{"compound": "CaTiO₃/SrZrO₃ heterojunction, coherently strained to (001)-oriented LaAl₀.₅Y₀.₅O₃", "method": "an ML model of a dielectric-dependent hybrid + SOC", "remark": "this method failed a lab check", "conduction band offset of SrZrO₃ with respect to CaTiO₃ [eV]": 1.60}